Calculated results with some random noise added

A vacant O site next to a V_O vacancy in polar orthorhombic HfO2 was studied in approximate HSE06, where its binding energy associated with v_O(0) + v_O(+1) → v_O–v_O(+1) equals 0.13 eV.